Ti3PN2 in P63/mmc was studied in ML-r²SCAN, where its reflectance (633 nm) equals 73.9 %.
AgCo3Y4 in No. 25 was studied in ML-r²SCAN, where its elastic constant (C66) equals 32.6 GPa.
Ru5VSc2H2 in No. 127 was studied in ML-r²SCAN, where its reflectance (550 nm) equals 59.1 %.
Within ML-r2SCAN+rVV10, DyBiSe3 in Pnma is found to have a cohesive energy of 4.33 eV/atom.
Within ML-HSE, RhMgF6 in No. 12 is found to have a predicted least direct gap of 2.23 eV.
NbNi3Se5 in Pnma was studied in ML-r2SCAN+rVV10, where its states at Fermi level with spin-orbit coupling equals 0.415 per eV per atom.
Within ML-r²SCAN, SnAuNi4 in P4/mmm is found to have a Young's modulus of 132 GPa.
Bi2LaK2CsSe6 in No. 2 was studied in ML-r2SCAN shifted to the HSE06 gap+SOC, where its birefringence at 589 nm equals 0.57.
Within ML-r2SCAN+rVV10 and r2SCAN, BaIH in No. 129 is found to have a strongest infrared line's intensity of 2354 km/mol.
Within ML-r2SCAN+rVV10, SrBa3S2O2 in No. 77 (T = 300 K) is found to have a tunnelling percent of conductivity of 11.7.
Within ML-r2SCAN+SOC, LaCsI4 in No. 10 is found to have a valence spin splitting of 0.00 meV.
Within ML-r2SCAN+rVV10 shifted to the HSE06 gap, YBr3 in Cmcm is found to have a birefringence at long wavelengths of 0.097.